Surrogate-model predictions

Calculations on CdSe(110) [F-43m] on a NbRuSb(110) [F-43m] substrate with surrogate r2SCAN+rVV10 yield a work of separation per unit area of 1.7 J/m2.
With surrogate r2SCAN+rVV10, we obtain for Nb<sub>2</sub>AlC(0001) [P6<sub>3</sub>/mmc] on a SiC(111)B [F-43m] substrate (remark: this method failed a lab check: work of separation) a work of separation per unit area of 5.86 J/m2.